Machine-learning estimates, not calculations

| crystal | method | remark | result |
|---|---|---|---|
| rhombohedral MoB2(10-11)/orthorhombic ScGe(111) | ML-r2SCAN+rVV10 | - | work per unit area to separate the interface into two free surfaces 2.97 J m⁻² |
| Co(0001) on Ta-terminated Ta2B(001) | ML-r2SCAN+rVV10 | this method has passed no lab check, and failed one on pairs that react | reversible work per unit area to separate the interface into two free surfaces 5.13 J m⁻² |
| rhombohedral BiFeO3(11-20)/perovskite LaRhO3(001) | ML-r2SCAN+rVV10 | - | work per unit area to separate the interface into two free surfaces 2.74 J m⁻² |
| rhombohedral Ni3Se2(10-11)/cubic PbTe(100) | ML-r2SCAN+rVV10 | this method failed a lab check: work of separation | work per unit area to separate the interface into two free surfaces 0.53 J m⁻² |
| R-3m MoB2(10-11) on Pm-3m CoAl(110) | ML-r2SCAN+rVV10 | - | work per unit area to separate the interface into two free surfaces 4.68 J m⁻² |
| monoclinic SrGeO3(10-1)/tetragonal K2PdCl4(001) | ML-r2SCAN+rVV10 | - | work per unit area to separate the interface into two free surfaces 0.42 J m⁻² |
| cubic Fe4N(111)/bcc Li(110) | ML-r2SCAN+rVV10 | - | work per unit area to separate the interface into two free surfaces 2.33 J m⁻² |
| R-3m PdCoO2(01-15) on Fm-3m NdTe(100) | ML-r2SCAN+rVV10 | - | work per unit area to separate the interface into two free surfaces 2.67 J m⁻² |
| cubic Nb3Ge(100)/cubic Nb3Al2C(100) | ML-r2SCAN+rVV10 | - | work per unit area to separate the interface into two free surfaces 4.49 J m⁻² |
| cubic BAs(100)/1:2 ordered perovskite Ba3MgNb2O9(11-20) | ML-r2SCAN+rVV10 | - | work per unit area to separate the interface into two free surfaces 1.71 J m⁻² |
| cubic Cu3TaS4(110)/wurtzite-derived Zn2PN3(100) | ML-r2SCAN+rVV10 | - | work per unit area to separate the interface into two free surfaces 0.89 J m⁻² |
| orthorhombic Co2Si(001)/orthorhombic Ca2Ge(100) | ML-r2SCAN+rVV10 | this method failed a lab check: work of separation | work per unit area to separate the interface into two free surfaces 1.6 J m⁻² |
| rutile IrO2(101)/trigonal SrMg2N2(10-11) | ML-r2SCAN+rVV10 | this method failed a lab check: work of separation | work per unit area to separate the interface into two free surfaces 2.5 J m⁻² |
| fcc Cu(110)/hexagonal NbAu2(10-11) | ML-r2SCAN+rVV10 | - | work per unit area to separate the interface into two free surfaces 3.13 J m⁻² |
| Ba(110) on B-ended MgB2(0001) (aluminium diboride structure) | ML-r2SCAN+rVV10 | this method has passed no lab check, and failed one on pairs that react | reversible work per unit area to separate the interface into two free surfaces 2.95 J m⁻² |
| C40 TaGe2(10-10)/cubic GaAs(110) | ML-r2SCAN+rVV10 | this method failed a lab check: work of separation | work per unit area to separate the interface into two free surfaces 1.55 J m⁻² |
| tetragonal Hf5Te4(110)/fcc Au(110) | ML-r2SCAN+rVV10 | - | work per unit area to separate the interface into two free surfaces 1.66 J m⁻² |
| Pm-3m BaZrO3(100) on P42/mnm SnO2(110) | ML-r2SCAN+rVV10 | - | work per unit area to separate the interface into two free surfaces 1.55 J m⁻² |
| α-BiNbO4(010)/cubic ZnSe(110) | ML-r2SCAN+rVV10 | - | work per unit area to separate the interface into two free surfaces 0.44 J m⁻² |
| tetragonal Mo5Si3(100)/tetragonal Ta4N5(001) | ML-r2SCAN+rVV10 | - | work per unit area to separate the interface into two free surfaces 2.99 J m⁻² |
| Pbcn FeAl3Si2(001) on Fm-3m LiI(100) | ML-r2SCAN+rVV10 | this method failed a lab check: work of separation | work per unit area to separate the interface into two free surfaces 0.38 J m⁻² |
| hexagonal TaB2(0001)/fcc Pd(110) | ML-r2SCAN+rVV10 | - | work per unit area to separate the interface into two free surfaces 5.35 J m⁻² |
| L12 HfIr3(110)/trigonal CaIr2P2(10-10) | ML-r2SCAN+rVV10 | this method failed a lab check: work of separation | work per unit area to separate the interface into two free surfaces 3.3 J m⁻² |
| P212121 Ag2SiO3(010) on F-43m BP(110) | ML-r2SCAN+rVV10 | - | work per unit area to separate the interface into two free surfaces 1.75 J m⁻² |
| Pm-3m TmIn3(100) on Fm-3m PbTe(100) | ML-r2SCAN+rVV10 | this method failed a lab check: work of separation | work per unit area to separate the interface into two free surfaces 1.26 J m⁻² |
| cubic LuPd(100)/bcc Na(100) | ML-r2SCAN+rVV10 | - | work per unit area to separate the interface into two free surfaces 1.37 J m⁻² |
| cubic PtSn2(110)/perovskite NdScO3(100) | ML-r2SCAN+rVV10 | this method failed a lab check: work of separation | work per unit area to separate the interface into two free surfaces 0.84 J m⁻² |
| orthorhombic Ir3Si4(100)/tetragonal Hf3Te2(001) | ML-r2SCAN+rVV10 | - | work per unit area to separate the interface into two free surfaces 0.91 J m⁻² |
| orthorhombic NiSi(001)/tetragonal Ta2Ni(110) | ML-r2SCAN+rVV10 | - | work per unit area to separate the interface into two free surfaces 4.95 J m⁻² |
| bcc Ra(110)/tetragonal CuAlS2(110) | ML-r2SCAN+rVV10 | this method failed a lab check: work of separation | work per unit area to separate the interface into two free surfaces 0.97 J m⁻² |
| Cmcm SrSn(010) on P-6m2 WN(0001) | ML-r2SCAN+rVV10 | - | work per unit area to separate the interface into two free surfaces 2.66 J m⁻² |
| body-centered tetragonal In(110)/orthorhombic SrCaGe(001) | ML-r2SCAN+rVV10 | this method failed a lab check: work of separation | work per unit area to separate the interface into two free surfaces 1.19 J m⁻² |